Machine-learning estimates, not calculations

ML-estimated r2SCAN+rVV10 run on Pr (0001) (P6_3/mmc) on top of TaTe2 (20-1) (C2/m) finished: ideal work of separation (W_sep) = 1.95 J/m2
ML-estimated r2SCAN+rVV10 run on ZrSi2 (010) (Cmcm) on top of Al2O3 (01-12) (R-3c) (remark: this method failed a lab check: work of separation) finished: ideal work of separation (W_sep) = 1.44 J/m2
ML-estimated r2SCAN+rVV10 run on Ba (110) coating on HfO2 (111) (baddeleyite structure) (remark: this method failed a lab check: a work of adhesion's change between two substrates) finished: separation work = 0.89 J/m2
ML-estimated r2SCAN+rVV10 run on AlGaN2 (010) (Pmc2_1) [wurtzite (10-10)] on top of Pb2O3 (10-1) (P2_1/c) finished: ideal work of separation (W_sep) = 1.45 J/m2
ML-estimated r2SCAN+rVV10 run on R-3m SrCN2(01-12) on F-43m ZnS(110) finished: ideal work of separation (W_sep) = 1.14 J/m2
ML-estimated r2SCAN+rVV10 run on KErS2 (10-14) (R-3m) on top of SrTiO3 (110) (Pm-3m) finished: ideal work of separation (W_sep) = 0.69 J/m2
ML-estimated r2SCAN+rVV10 run on Cr2AlC (0001) (P6_3/mmc) on top of B13C2 (0001) (R-3m) finished: ideal work of separation (W_sep) = 5.32 J/m2
ML-estimated r2SCAN+rVV10 run on Ir (100) (Fm-3m) on top of Ni3Si (111) (Pm-3m) finished: ideal work of separation (W_sep) = 5.02 J/m2
ML-estimated r2SCAN+rVV10 run on P6322 Ni3N(0001) on P63/mmc Ti2GaC(0001) finished: ideal work of separation (W_sep) = 5.79 J/m2
ML-estimated r2SCAN+rVV10 run on Pm-3m HfIr3(111) on Fm-3m CoSi2(111) finished: ideal work of separation (W_sep) = 4.35 J/m2
ML-estimated r2SCAN+rVV10 run on Li3Sb (111) (Fm-3m) on top of TlBiTe2 (0001) (R-3m) finished: ideal work of separation (W_sep) = 0.66 J/m2
ML-estimated r2SCAN+rVV10 run on P6/mmm ZrB2(0001) on P6/mmm NbAu2(11-20) finished: ideal work of separation (W_sep) = 4.56 J/m2
ML-estimated r2SCAN+rVV10 run on NiSb (0001) (P6_3/mmc) on top of Pd3Te2 (110) (Cmcm) finished: ideal work of separation (W_sep) = 2.62 J/m2
ML-estimated r2SCAN+rVV10 run on Tl (0001) coating on VB (101) (CrB type) (remark: this method has passed no lab check, and failed one on pairs that react) finished: separation work = 1.74 J/m2
ML-estimated r2SCAN+rVV10 run on Ni3Si (111) (Pm-3m) on top of CaIn2P2 (0001) (P6_3/mmc) (remark: this method failed a lab check: work of separation) finished: ideal work of separation (W_sep) = 2.39 J/m2
ML-estimated r2SCAN+rVV10 run on Po (100) (Pm-3m) on top of AlInN2 (110) (Pmc2_1) [wurtzite (10-10)] (remark: this method failed a lab check: work of separation) finished: ideal work of separation (W_sep) = 0.98 J/m2
ML-estimated r2SCAN+rVV10 run on Fm-3m HfC(100) on P4/nmm WO3(001) (remark: this method failed a lab check: work of separation) finished: ideal work of separation (W_sep) = 1 J/m2
ML-estimated r2SCAN+rVV10 run on Fm-3m ScS(100) on Im-3m Ta(110) finished: ideal work of separation (W_sep) = 2.33 J/m2
ML-estimated r2SCAN+rVV10 run on In (001) (I4/mmm) on top of CsPbF3 (100) (Pm-3m) (remark: this method failed a lab check: work of separation) finished: ideal work of separation (W_sep) = 0.37 J/m2
ML-estimated r2SCAN+rVV10 run on RuO2 (100) (P4_2/mnm) on top of Ni3P (110) (I-4) finished: ideal work of separation (W_sep) = 1.68 J/m2
ML-estimated r2SCAN+rVV10 run on YSi (010) (Cmcm) on top of Pd (100) (Fm-3m) finished: ideal work of separation (W_sep) = 3.71 J/m2
ML-estimated r2SCAN+rVV10 run on YMg (110) (Pm-3m) on top of Ti2AlN (0001) (P6_3/mmc) finished: ideal work of separation (W_sep) = 3.07 J/m2
ML-estimated r2SCAN+rVV10 run on CuPd (110) coating on Y2SiO5 (−111) (X2 oxyorthosilicate type) (remark: this method failed a lab check: a work of adhesion's change between two substrates) finished: separation work = 1.12 J/m2
ML-estimated r2SCAN+rVV10 run on CuAl2 (101) (I4/mcm) on top of PrN (100) (Fm-3m) (remark: this method failed a lab check: work of separation) finished: ideal work of separation (W_sep) = 1.56 J/m2
ML-estimated r2SCAN+rVV10 run on CaAg (001) (Cmcm) on top of Bi2Al4O9 (010) (Pbam) (remark: this method failed a lab check: work of separation) finished: ideal work of separation (W_sep) = 0.98 J/m2
ML-estimated r2SCAN+rVV10 run on HfRu (110) (Pm-3m) on top of BiI3 (01-12) (R-3) (remark: this method failed a lab check: work of separation) finished: ideal work of separation (W_sep) = 1.85 J/m2
ML-estimated r2SCAN+rVV10 run on NaCl (100) (Fm-3m) on top of CeO2 (111) (Fm-3m) finished: ideal work of separation (W_sep) = 0.29 J/m2
ML-estimated r2SCAN+rVV10 run on Cmcm BaPd(010) on P4/mmm MnPt(001) finished: ideal work of separation (W_sep) = 1.8 J/m2
ML-estimated r2SCAN+rVV10 run on MoP (10-10) (P-6m2) on top of HoHg (111) (Pm-3m) finished: ideal work of separation (W_sep) = 2.74 J/m2
ML-estimated r2SCAN+rVV10 run on Pm-3m TmTl(110) on I4/m Nb5Te4(110) finished: ideal work of separation (W_sep) = 1.27 J/m2
ML-estimated r2SCAN+rVV10 run on P6/mmm YSi2(11-20) on Fm-3m Ir(111) finished: ideal work of separation (W_sep) = 3.89 J/m2
ML-estimated r2SCAN+rVV10 run on CuSe2 (010) (Pnnm) on top of NaH (100) (Fm-3m) (remark: this method failed a lab check: work of separation) finished: ideal work of separation (W_sep) = 0.36 J/m2